{"formula": "amorphous Sn52Zn39Zr9 oxide", "xc": "ML-r2SCAN+rVV10", "remark": "a learned potential made the glass", "formation energy per atom (E_form) [eV per atom]": -1.9}
{"formula": "BaCaSe2", "sg": "R-3m", "xc": "ML-r2SCAN and r2SCAN+rVV10", "static relative permittivity": 12}
{"formula": "1L PdS2 contacted by NiSi2(110)", "xc": "ML-r2SCAN+rVV10 with HSE06 band edges", "remark": "this method failed a lab check", "ΦBn [eV]": 0.7}
{"formula": "a-GeYOxNy (Ge:Y = 66:34, O:N = 68:32)", "xc": "ML-r2SCAN", "remark": "a learned potential made the glass", "formation energy per atom (ΔEf) [eV per atom]": -2.1}
{"formula": "CuHfNb2", "sg": "P4/nmm", "xc": "ML-r2SCAN", "intraband plasma frequency [eV]": 5.2}
{"formula": "film of cubic Ir(110) on zircon-type HfSiO4(101)", "xc": "ML-r2SCAN+rVV10 with HSE06 band edges", "remark": "this method failed a lab check", "ΦBn [eV]": 3.9}
{"formula": "LiTiCl2", "sg": "R-3m", "xc": "ML-r2SCAN", "bulk modulus B0 [GPa]": 30}
{"formula": "a-Ga0.4Sb0.07Se0.53", "xc": "an ML model of a learned potential", "ρ [g/cm3]": 4.7}